Estimates for ideal, clean interfaces

crystal	theory	remark	W_sep [J/m^2]
FeCo(110) on tantalum triselenide (001)	surrogate r²SCAN+rVV10	-	2.04
titanium trialuminide (112) on platinum(111)	surrogate r²SCAN+rVV10	-	5.43
platinum(111) in contact with vanadium disilicide (11−21)	surrogate r²SCAN+rVV10	this method has passed no lab check, and failed one on pairs that react	4.64
AlInN2(100) [wurtzite (11-20)] on sodium yttrium sulfide (10-14)	surrogate r²SCAN+rVV10	-	1.89
Ta2Se(001) on magnesium bismuthate (110)	surrogate r²SCAN+rVV10	this method failed a lab check: work of separation	1.65
copper(100) on K2HgO2(001)	surrogate r²SCAN+rVV10	this method failed a lab check: work of separation	0.42
Nb3B4(101) on digallium pentatelluride (100)	surrogate r²SCAN+rVV10	this method failed a lab check: work of separation	2.09
Immm Ti3B4(001) on Cmcm Hf3AlN(010)	surrogate r²SCAN+rVV10	-	3.99